ML-r²SCAN with HSE06 band edges predicts that MoNi4 on AlN(0001) (remark: this method failed a lab check) has an electron injection barrier of 2.83 eV.
ML-r²SCAN+rVV10 gives C24H34O2S2 (space group P-1) an electron effective mass of 5.1 mₑ.